Values estimated by a neural network for known or invented materials.

We ran ML-r2SCAN on Sn<sub>3</sub>Mg<sub>2</sub>Se<sub>8</sub> in P2<sub>1</sub>3 and found that its mass-specific isochoric heat capacity at 298 K is 0.298 J/(g K). When BiLaCaSrO<sub>6</sub> in P-4n2 is calculated with ML-r2SCAN, the mass-specific isochoric heat capacity at 298 K is 0.363 J/(g K). We ran ML-r²SCAN+rVV10 on Bi<sub>2</sub>FeSe<sub>4</sub> in C2/m and found that its mass-specific isochoric heat capacity at 298 K is 0.217 J/(g K). We ran ML-r2SCAN on V<sub>2</sub>Ti in Fd-3m and found that its mass-specific isochoric heat capacity at 298 K is 0.470 J/(g K). When Cd<sub>6</sub>Mg<sub>2</sub>Li<sub>3</sub>P<sub>3</sub>Cl<sub>10</sub> in Pc is calculated with ML-r²SCAN+rVV10, the mass-specific isochoric heat capacity at 298 K is 0.467 J/(g K). We ran ML-r²SCAN+U on PtCo<sub>4</sub>La<sub>2</sub>O<sub>3</sub>F<sub>16</sub> in Pnma and found that its mass-specific isochoric heat capacity at 298 K is 0.511 J/(g K). We ran ML-r²SCAN+rVV10 on B<sub>2</sub>Te<sub>3</sub>O<sub>10</sub> in Cmc2<sub>1</sub> and found that its mass-specific isochoric heat capacity at 298 K is 0.438 J/(g K). We ran ML-r2SCAN on NaLiGeO<sub>3</sub> in Pna2<sub>1</sub> and found that its mass-specific isochoric heat capacity at 298 K is 0.747 J/(g K). We ran ML-r2SCAN on Ga<sub>6</sub>SbO<sub>12</sub> in Immm and found that its mass-specific isochoric heat capacity at 298 K is 0.496 J/(g K). When YScS3 in R3c is calculated with ML-r2SCAN, the mass-specific isochoric heat capacity at 298 K is 0.493 J/(g K). When HgIn<sub>2</sub>Cd<sub>3</sub>ZrCa in P2<sub>1</sub> is calculated with ML-r2SCAN, the mass-specific isochoric heat capacity at 298 K is 0.218 J/(g K). When InTlP<sub>2</sub>S<sub>6</sub> in P3 is calculated with ML-r²SCAN+rVV10, the mass-specific isochoric heat capacity at 298 K is 0.381 J/(g K).